A fitted model's guesses for known or invented materials (not simulated directly).

Calculations on silver containing dissolved lanthanum at 450 kelvin with ML-r2SCAN yield a free energy of segregation to grain boundaries of -1.0 eV.
With an ML model of the study of a defect (r2SCAN, against HSE06's band edges), we obtain for a H interstitial defect in zinc orthotitanate in No. 148 (remark: further charges may be stable) a defect's formation energy in mid-gap, under the growth that favours it of 0.3 eV.
With ML-r2SCAN+rVV10 with HSE06 band edges, we obtain for a cubic FeCo(110)/cubic BeSe(100) stack, lattice match 2 (remark: this method failed a lab check) an electron barrier of 2.0 eV.
With ML-r2SCAN, we obtain for CuGe3Y2(10-12) in No. 191 an adsorption energy of F by r2SCAN of -2.3 eV.